## ZrOs₂/GaAs(001) interface
ML-r²SCAN results
interfacial energy γ: 0.6 J m-2

## NbAu2 on AlN(000-1)
ML-r²SCAN results
interfacial energy γ: 2.0 J m-2

## C₄₉-TiSi₂/AlN(0001) interface
ML-r²SCAN results
interfacial energy γ: 2.0 J m-2

## ZrSi/AlGaN₂(101̄0) interface
ML-r²SCAN results
interfacial energy γ: 1.1 J m-2